Calculated results with some random noise added

| Crystal | System | Functional | Remark | Pair binding energy (Si_Hf^+ + N_i^3+ + h⁺ -> (Si_Hf–N_i)^5+, isolated defects minus complex) [eV] |
|---|---|---|---|---|
| monoclinic hafnium dioxide | Si incorporated on the Hf sublattice complexed with N at an interstitial site | approximate HSE06 | N_i can rearrange into a lower defect | 2.4 |